Within ML-DFT-r2SCAN, TlBi₂PbAu₈ (I4/mmm) is found to have a predicted band gap of 0.00 eV.

orthorhombic BaB₂Se₆(001)/orthorhombic Ta₃N₅(001) was studied in ML-r²SCAN+rVV10 (remark: this method failed a lab check), where its work of separation equals 0.50 J/m².

Within ML-r²SCAN+rVV10, P42/mnm V8N(100) on Pbam PbZrO3(001) (remark: this method failed a lab check) is found to have a work of separation of 2.75 J/m².

Within ML-DFT-HSE06, NaAlSiO₄ (P6₃) is found to have an electronic permittivity of 2.28.

Within ML-DFT (LDA), KCo₂C₂ (I4/mcm) is found to have a predicted band gap of 0.00 eV.

Within ML-DFT-r2SCAN, Co₄Ge₃Te₅ (P31m) is found to have a bulk modulus of 58 GPa.

Within ML-DFT-r2SCAN, NbAsO₄ (Pnna) is found to have an electronic permittivity by r2SCAN of 5.07.

PuThH₄I₆Br₆ (C2/c) was studied in ML-r²SCAN+rVV10, where its hole mass equals 4.3 m_e.